Neural-network predictions for real and hypothetical materials (not calculations)

ML-r2SCAN+rVV10 run on CrSBr(001) on Bi4Si3O12(110) (remark: this method failed a lab check) finished: interface separation energy = 0.15 J m⁻²
ML-r2SCAN+rVV10 run on P4/mmm TiAl(101) on P-62m Pd2Si(0001) (remark: this method failed a lab check) finished: interface separation energy = 3.57 J m⁻²
ML-r2SCAN+rVV10 run on SrO(100) on YRh2(110), fit 4 (remark: this method failed a lab check) finished: interface separation energy = 1.50 J m⁻²
ML-r2SCAN+rVV10 run on Au(100) on Cu2SnTe3(010) (remark: this method failed a lab check) finished: interface separation energy = 1.10 J m⁻²
ML-r2SCAN+rVV10 run on Imma BaAg2(011) on P-6m2 LiPd(0001) (remark: this method failed a lab check) finished: interface separation energy = 1.97 J m⁻²
ML-r2SCAN+rVV10 run on ScAs(100) on FeNi3(110) (remark: this method failed a lab check) finished: interface separation energy = 2.59 J m⁻²
ML-r2SCAN+rVV10 run on SrGd2O4(001) on SnO(001) (remark: this method failed a lab check) finished: interface separation energy = 0.39 J m⁻²
ML-r2SCAN+rVV10 run on CaZn2P2(0001) on HfGeTe4(010) (remark: this method failed a lab check) finished: interface separation energy = 0.36 J m⁻²
ML-r2SCAN+rVV10 run on hexagonal GaN(0001)A on MgSe(100) (remark: this method failed a lab check) finished: interface separation energy = 1.64 J m⁻²
ML-r2SCAN+rVV10 run on AgGaSe2(103) on SnO2(101), fit 3 (remark: this method failed a lab check) finished: interface separation energy = 1.12 J m⁻²
ML-r2SCAN+rVV10 run on In6S7(001) on CuAl(001) (remark: this method failed a lab check) finished: interface separation energy = 1.39 J m⁻²
ML-r2SCAN+rVV10 run on Al(110) on Li3Sb(110), fit 3 (remark: this method failed a lab check) finished: interface separation energy = 0.95 J m⁻²
ML-r2SCAN+rVV10 run on AuSn(10-11) on Os(0001) (remark: this method failed a lab check) finished: interface separation energy = 3.00 J m⁻²
ML-r2SCAN+rVV10 run on I4/mmm Pt2Si(101) on Cmcm ZrSi(010) (remark: this method failed a lab check) finished: interface separation energy = 2.87 J m⁻²
ML-r2SCAN+rVV10 run on Cmmm Ta5B6(010) on R-3 Y6WO12(11-20) (remark: this method failed a lab check) finished: interface separation energy = 1.47 J m⁻²
ML-r2SCAN+rVV10 run on Im-3m Li(100) on P-3m1 Ag2F(01-11) (remark: this method failed a lab check) finished: interface separation energy = 2.35 J m⁻²